crystal  symmetry  case  method  remark  ionization potential (IP) [eV]
europium oxide hydroxide (010)  P2_1/c  -  ML-r2SCAN+rVV10  -  4.68
SbICl4 (100)  P4/nmm  -  ML-r2SCAN+rVV10  -  7.09
Be2TiO4 (0001)  R-3  -  ML-r2SCAN meta-GGA  -  7.25
MgNbF6  R-3  (01-12) surface  ML-r2SCAN+rVV10  -  4.81
CaPdIrO6  P-31c  (0001) surface  ML-r2SCAN meta-GGA  -  5.92
Rb3Nd(PO4)2 (100)  P2_1/m  -  ML-r2SCAN meta-GGA  4f levels left out  4.32
KLi3Al2In2S6  C2/m  (10-1) surface  ML-r2SCAN+rVV10  -  4.65
Y3InO6 (110)  Cmc2_1  -  ML-r2SCAN meta-GGA  -  5.67
Tl2Mg4Te5 (0001)  P-3m1  -  ML-r2SCAN meta-GGA  -  4.10
CuSnInTe3 (010)  Cm  -  ML-r2SCAN+rVV10  -  4.77
Al2Zn3Sb2SN8 (101)  P2  -  ML-r2SCAN meta-GGA  -  5.16
ZnSe  P63mc  (10-10) surface  ML-r2SCAN meta-GGA  -  5.85
C12H16N6O2 (100)  C2/c  -  ML-r2SCAN+rVV10  -  5.15
Ti2Po3GeO12 (210)  Fm-3m  -  ML-r2SCAN meta-GGA  -  6.51
HgBeSeS  R3m  (11-20) surface  ML-r2SCAN meta-GGA  -  5.73
Mn2ZnTe3  Cc  (010) surface  ML-r2SCAN meta-GGA  -  5.59
Rb3Ta3O6(BO3)2 (0001)  P-62m  -  ML-r2SCAN meta-GGA  -  5.01
RbK2CdF5 (105)  Immm  -  ML-r2SCAN+U  -  6.48
Li4SrBi2 (10-11)  R-3m  -  ML-r2SCAN+rVV10  -  3.23
Ba5P8 (40-1)  C2/m  -  ML-r2SCAN+rVV10  -  3.39
elpasolite Cs2KFeF6 (211)  -  -  ML-r2SCAN meta-GGA  -  5.53
TmOF  Pnma  (100) surface  ML-r2SCAN meta-GGA  4f levels left out  6.47
Tl2SnBiSeBr7 (10-13)  P3m1  -  ML-r2SCAN meta-GGA  -  6.35
MnFeCl5 (10-1)  C2/c  -  ML-r2SCAN+U  -  7.32
Rb4BaI6 (21-31)  R-3c  -  ML-r2SCAN+rVV10  -  5.61
ZrGe2O6  C2/c  (100) surface  ML-r2SCAN meta-GGA  -  8.30
Ag3TaS4 (100)  P-43m  -  ML-r2SCAN meta-GGA  -  4.55
La2Al4O9 (010)  Pbam  -  ML-r2SCAN meta-GGA  -  5.38
disodium tin trioxide (110)  Cmc2_1  -  ML-r2SCAN meta-GGA  -  5.14
PtSeO5 (010)  P2_1/c  -  ML-r2SCAN meta-GGA  -  8.02
Zn2TeSe (11-23)  R3m  -  ML-r2SCAN meta-GGA  -  5.50
Mg4FeO5 (001)  P-1  -  ML-r2SCAN meta-GGA  -  2.77